Estimated by a model fitted to DFT

With ML-HSE06, we obtain for C on the O sublattice directly beside the Ba_Al substitutional defect in θ-Al2O3 (C2/m) (remark: shallow levels aren't counted) a thermodynamic charge transition level (-2/-3) from the valence band of 5.42 eV.